# Output of a DFT surrogate for known or invented materials (not simulated directly)

[an ML model of a learned potential] a-Se45Te30As25: density = 4.8 g cm⁻³
[ML-r²SCAN] solid solution of beryllium in tungsten at a temperature of 600 K: grain-boundary segregation free energy ΔG_seg = -1.9 eV
[an ML model of the study of a defect (r2SCAN, against HSE06's band edges, with one trapped carrier's self-interaction removed)] Ra3SnO5 (P4/ncc), Rb on Ra's site (remark: further charges may be stable): formation energy of the defect with the Fermi level at mid-gap, under growth conditions that favour it = -0.1 eV
[ML-r2SCAN+rVV10] Cu2CdSnTe4(101)/Ge(110), coincidence cell 2 (remark: this method failed a lab check): work of separation W_sep = 1.1 J/m²